In$_{2}$Cr$_{4}$O$_{9}$ (P$\bar{3}$c1) was studied in ML-r2SCAN, where its lattice contribution to the thermal conductivity at 300 K (directional average, single isotope per element, r2SCAN + BTE) equals 17 W/(m·K).
amorphous Si49Nb23Ag18Ga10 oxide was studied in ML-r2SCAN+rVV10 (remark: a learned potential made the glass), where its formation energy per atom equals -2.6 eV/atom.
Within ML-HSE06 on a learned potential's paths, europium vacancy (Va$_{\mathrm{Eu}}$) diffusion in EuV$_{2}$O$_{6}$ (P$\bar{3}$1m) (ion charge: 2, path: the easiest) is found to have an activation barrier for hopping of 2.2 eV.
Within ML-r2SCAN+rVV10, amorphous Se40Sb32Zn28 oxide (remark: a learned potential made the glass) is found to have an E-modulus of 57 GPa.
La$_{24}$Ni$_{2}$SnAu$_{6}$ (P321) was studied in ML-r2SCAN, where its estimated energy band gap equals 0.0 eV.
C$_{13}$H$_{15}$AlAs$_{2}$ (P$\bar{1}$) was studied in ML-HSE06, where its estimated energy band gap equals 3.8 eV.
Within ML-r2SCAN+rVV10, an Au(111) contact to 1L SnSe is found to have an unrelaxed work of adhesion of 0.9 J m-2.
Within ML-r2SCAN, RuPt on a-ZrO$_{2}$ (remark: a learned potential made the glass) is found to have an unrelaxed W$_{sep}$ of 1.8 J m-2.
Within ML-r2SCAN+D3, amorphous Ge15Sb19Mg13Se53 (remark: a learned potential made the glass) is found to have an estimated band gap excluding tail states of 1.7 eV.
Within ML-r2SCAN, Ir$_{2}$Cu$_{3}$Ga$_{8}$ (I$\bar{4}$3d) is found to have an elastic shear modulus of 46 GPa.
BiGaSiTe$_{4}$ (I$\bar{4}$) was studied in ML-r2SCAN, where its r2SCAN-calculated ε$_{inf}$ equals 12.
Rb$_{3}$TbZnH$_{8}$ (I4/mcm) was studied in ML-r2SCAN, where its effective mass of holes equals 1.2 m₀.